Values estimated by a neural network for real and hypothetical materials (not first-principles results):

At the ML-DFT (r2SCAN) level, the NbIr3/GaP(110) interface shows an interfacial energy γ of 1.01 J m⁻².
According to an ML model of a learned potential, amorphous 47.7SiO2·36MgO·16.3Y2O3 has a density (d) of 3.49 g/cm3.
According to ML-DFT (r2SCAN), amorphous 43.8In2O3·32.3WO3·10Al2O3·13.8SiO2 (remark: a learned potential made the glass) has a static dielectric constant of 13.4.
According to ML-HSE06 + spin-orbit coupling, the GaSb–In0.0625Al0.875Ga0.0625As heterointerface on a (001) AlAs0.375Sb0.625 substrate (remark: this method failed a lab check) has a VBO (first layer − the second layer) of 1.03 eV.
According to ML-DFT (r2SCAN), Fe1 H6 Rb3 (No. 225) has a m_h* of 35 m_0.
According to ML-PBE0, C1 O28 Pb13 (No. 82) has an estimated band-gap energy of 1.29 eV.
At the ML-r²SCAN+rVV10 with HSE06 band edges level, R-3m CdCN2(01-12) on R-3m KErTe2(0001) (remark: 4f levels left out) shows a VBO (film − the substrate) of -2.82 eV.
At the ML-hybrid DFT (HSE06) level, a magnesium dopant on a sodium site in In1 Na3 Se6 Tm2 (No. 12) (remark: further charges may be stable; 4f levels left out) shows a (+/0) level relative to the valence band maximum of 2.15 eV.